Approximate values from a learned model for real and hypothetical materials (not simulated directly):

Calculations on Ta2Zn2VAl (space group P-31m) with ML-r²SCAN yield an unscreened plasma energy (minimum over polarisation directions) of 2.4 eV. With ML-r²SCAN, we obtain for YGa12Al6 (space group P4/nbm, no. 125) an unscreened plasma energy (minimum over polarisation directions) of 5.3 eV.